# Output of a DFT surrogate for real and hypothetical materials

| compound | theory | remark | valence band offset Ev(first layer) − Ev(second layer) [eV] |
|---|---|---|---|
| HgxCd1−xTe (x = 0.5)/ZnxMg1−xTe (x = 0.4375) heterostructure on a (001) GaSb substrate | ML-HSE06 + spin-orbit coupling | this method failed a lab check | 0.77 |